{"compound": "interface of AlAs1−xPx (x = 0.1875) with AlAs1−xPx (x = 0.3125), pseudomorphic on Al0.375Ga0.625As(001)", "method": "ML-HSE06+SOC", "remark": "this method failed a lab check", "conduction band discontinuity ΔEc (positive if higher in AlAs0.6875P0.3125) [eV]": -0.06}
{"compound": "interface of InP with InxGa1−xAs (x = 0.125), pseudomorphic on In0.2Ga0.8As(001)", "method": "ML-HSE06+SOC", "remark": "this method failed a lab check", "conduction band discontinuity ΔEc (positive if higher in In0.125Ga0.875As) [eV]": -0.07}
{"compound": "interface of Si1−xGex (x = 0.875) with Zn0.4375Mg0.5625S0.6875Te0.3125, pseudomorphic on GaAs(001)", "method": "ML-HSE06+SOC", "remark": "this method failed a lab check", "conduction band discontinuity ΔEc (positive if higher in Zn0.4375Mg0.5625S0.6875Te0.3125) [eV]": 0.26}
{"compound": "interface of CdO with MgxZn1−xO (x = 0.375), pseudomorphic on Cd0.25Zn0.75O(0001)", "method": "ML-HSE06+SOC", "remark": "this method failed a lab check", "conduction band discontinuity ΔEc (positive if higher in Mg0.375Zn0.625O) [eV]": 1.59}